Surrogate-model predictions for known or invented materials

Within ML-DFT-r2SCAN, AlN(10-10) covered by TaRh3 is found to have a specific interface energy γ_i of 2.6 J/m2.